Provenance: each value below was estimated by a machine-learned model emulating the named method, and none was calculated or measured. Some random noise has been added.

Q: What is the ML-estimated DFT-r2SCAN relaxed work of separation (cost per unit area of detaching the film, with the impurity on the more favourable face) for Tl (0001) on β-gallia-type Ga2O3 (100) with 8.5 atoms/nm² of P trapped beneath the film (remark: not checked against measurements)? A: about 0.2 J/m^2.
The work of adhesion (energy per area to part the interface into relaxed surfaces, leaving the impurity where the energy is lower) for an interface holding 1.1e15 P atoms per square centimetre between Pt (001) and SrMoO4 (112) (remark: this method failed a lab check: a work of adhesion's change between two substrates), according to ML-estimated r2SCAN+rVV10, is about 0.5 J/m^2.
Here the relaxed separation work for the Co (0001)/quartz-type SiO2 (0001) junction incorporating S at 11.3 atoms per nm² (remark: not checked against measurements) is given by ML-estimated DFT-r2SCAN as 0.0 J/m^2.
Entry for the interface between Tl (0001) and MoSi2 (001) containing 2.9e14 atoms/cm² of H (remark: this method has passed no lab check, and failed one on pairs that react): ML-estimated r2SCAN+rVV10 work of separation (relaxed separated slabs minus the joined interface, per unit area, with the impurity on its preferred side) = about 1.5 J/m^2.
For the relaxed work of adhesion of Au (111) on YVO4 (100) with 1.1e15 atoms/cm² of O trapped beneath the film (remark: this method failed a lab check: a work of adhesion's change between two substrates), ML-estimated r2SCAN+rVV10 yields about 0.57 J/m^2.
ML-estimated r2SCAN+rVV10 | Ag (111) on Ca-terminated CaSnO3 (010) with Mg at an areal density of 11.8 nm^-2 between them (remark: this method failed a lab check: a work of adhesion's change between two substrates) | relaxed separation work | 1.73 J/m^2
For the work of adhesion (energy per area to part the interface into relaxed surfaces, leaving the impurity where the energy is lower) of Cu (111) bonded to MoB2 (10-14) with an amount of C equivalent to 1/4 ML in between (remark: this method has passed no lab check, and failed one on pairs that react), ML-estimated r2SCAN+rVV10 yields about 2.93 J/m^2.
If you need the relaxed separation work (lower of the values for leaving the impurity on the film or on the substrate) for W (110) deposited over an amount of C equivalent to 0.33 ML on RhSi (001) (remark: this method has passed no lab check, and failed one on pairs that react), ML-estimated r2SCAN+rVV10 gives 3.23 J/m^2.
When a film of Rh (111) on LiTaO3 (10-10) with 4.3e14 Mg atoms per square centimetre at the interface (remark: this method failed a lab check: a work of adhesion's change between two substrates) is treated with ML-estimated r2SCAN+rVV10, the relaxed work of separation is 2.2 J/m^2.
With ML-estimated r2SCAN+rVV10, the relaxed separation work for TaSi2 (10-11) coated with Sn (100), with Cl at a dose of 3.6e14 cm^-2 at the boundary (remark: this method has passed no lab check, and failed one on pairs that react) is 0.8 J/m^2.
Method: ML-estimated DFT-r2SCAN; property: relaxed work of separation (impurity left on the energetically preferred surface); structure: the Mg (0001)/V-terminated V3Si (001) interface after the addition of B at an areal density of 2.8 nm^-2 (remark: not checked against measurements); value: 2.4 J/m^2.
If you need the work of separation for the NiAl (110)/MoB (110) junction incorporating 0.44 ML of O (remark: this method has passed no lab check, and failed one on pairs that react), ML-estimated r2SCAN+rVV10 gives 1.97 J/m^2.
When the interface between NiAl (110) and TiO2-terminated SrTiO3 (001) containing 6.6 atoms/nm² of B (remark: this method failed a lab check: a work of adhesion's change between two substrates) is treated with ML-estimated r2SCAN+rVV10, the interfacial work of separation is 2.23 J/m^2.
For an overlayer of Pd (001) on MoC (10-10) with N at 0.80 monolayer coverage at the buried interface (remark: not checked against measurements), we find the ML-estimated DFT-r2SCAN work of adhesion (energy per area to part the interface into relaxed surfaces, leaving the impurity where the energy is lower) to be 1.9 J/m^2.
Method: ML-estimated DFT-r2SCAN; property: work of separation; structure: a film of Pt (001) on BiOCl (001) with B impurities at 1.2e15 cm⁻² at the interface (remark: not checked against measurements); value: about 0.06 J/m^2.
The ML-estimated DFT-r2SCAN number for the relaxed work of separation (impurity left on the energetically preferred surface) of Ni (001) on LiF (110) with 5.2 atoms/nm² of Cl between them (remark: not checked against measurements) is 0.00 J/m^2.
The entry for Cu (111) on VB (101) with an amount of C equivalent to 1/2 ML where the two meet (remark: not checked against measurements) records the ML-estimated DFT-r2SCAN interfacial work of separation (both surfaces relaxed, impurity retained by the one that binds it more strongly) as 2.4 J/m^2.
For the relaxed work of adhesion for Ir (111) deposited over N at a coverage of 0.44 ML on B-terminated VB2 (0001) (remark: this method has passed no lab check, and failed one on pairs that react), the ML-estimated r2SCAN+rVV10 value is about 1.7 J/m^2.
